Estimates for ideal, clean interfaces

1. NbAs(001)/LaMg₂(100) junction: ML-r2SCAN+rVV10 work of separation 2.87 J/m²
2. Nb(110)/FeP₂(001) junction: ML-r2SCAN+rVV10 (remark: this method failed a lab check: work of separation) work of separation 4.23 J/m²
3. graphite-structured C(0001) with a Co(0001) overlayer: ML-r2SCAN+rVV10 (remark: this method failed its lab check) work of separation 0.3 J/m²
4. SrP(10-10)/Ca₃BiN(110) junction: ML-r2SCAN+rVV10 work of separation 0.89 J/m²
5. Pb₂ZrTiO₆(110) [perovskite (100)]/CrN(100) junction: ML-r2SCAN+rVV10 work of separation 2.87 J/m²
6. Y₅Si₃(0001)/Sr(10-10) junction: ML-r2SCAN+rVV10 work of separation 1.39 J/m²
7. Fm-3m Cs2SnCl6(110) on Fd-3m La2Hf2O7(110): ML-r2SCAN+rVV10 work of separation 0.54 J/m²
8. Bi₂O₂Te(103)/cubic CuI(110) junction: ML-r2SCAN+rVV10 work of separation 0.49 J/m²
9. ErMg(110)/Si₂N₂O(110) junction: ML-r2SCAN+rVV10 (remark: this method failed a lab check: work of separation) work of separation 2.95 J/m²
10. P4/nmm TmOI(001) on Cmce BaSiN2(010): ML-r2SCAN+rVV10 work of separation 0.42 J/m²
11. P-6m2 LiPd(10-11) on Fddd TiSi2(010): ML-r2SCAN+rVV10 work of separation 2.65 J/m²
12. Al(110)/MoSe₂(0001) junction: ML-r2SCAN+rVV10 (remark: this method failed a lab check: work of separation) work of separation 0.53 J/m²
13. LiH(100)/Cu₂CdSiTe₄(001) junction: ML-r2SCAN+rVV10 work of separation 0.57 J/m²
14. Nb₄AlC₃(0001)/trigonal Si₃N₄(10-10) junction: ML-r2SCAN+rVV10 (remark: this method failed a lab check: work of separation) work of separation 3.24 J/m²
15. ScB₂(0001)/CdTe(111)B junction: ML-r2SCAN+rVV10 (remark: this method failed a lab check: work of separation) work of separation 2.22 J/m²
16. B-ended MgB₂(10−14) with a Ga(010) overlayer: ML-r2SCAN+rVV10 (remark: this method has passed no lab check, and failed one on pairs that react) work of separation 1.76 J/m²
17. TiSe₂(0001)/SnSe(010) (Cmcm) junction: ML-r2SCAN+rVV10 (remark: this method failed a lab check: work of separation) work of separation 0.44 J/m²
18. YGa₂(11-20)/Y₄C₅(100) junction: ML-r2SCAN+rVV10 work of separation 1.54 J/m²
19. P63/mmc TaS2(0001) on R-3m RbDyO2(10-11): ML-r2SCAN+rVV10 (remark: this method failed a lab check: work of separation) work of separation 0.47 J/m²
20. FeAs₂(001)/Cu₂MgSiSe₄(010) junction: ML-r2SCAN+rVV10 work of separation 0.84 J/m²
21. Sc₂C(0001)/Ti₅Si₃(10-11) junction: ML-r2SCAN+rVV10 work of separation 2.58 J/m²
22. IrO₂(100)/TiGa₃(101) junction: ML-r2SCAN+rVV10 work of separation 4.06 J/m²
23. PbWO₄(101) with a Rh(111) overlayer: ML-r2SCAN+rVV10 (remark: this method failed a lab check: a work of adhesion's change between two substrates) work of separation 0.83 J/m²
24. Im-3m Na(110) on Pnma BaCu2Se2(001): ML-r2SCAN+rVV10 (remark: this method failed a lab check: work of separation) work of separation 1.25 J/m²